Estimated by a model fitted to DFT

4H-silicon carbide, substitutional tin on the silicon site paired with a carbon self-interstitial / estimated HSE06 (remark: shallow levels aren't counted) / transition level below conduction band (+1/0) 1.49 eV
monoclinic hafnium oxide in P2_1/c, monoclinic, substitutional beryllium on the hafnium site paired with substitutional silicon on the oxygen site / estimated HSE06 (remark: shallow levels aren't counted) / transition level above valence band (-2/-3) 4.19 eV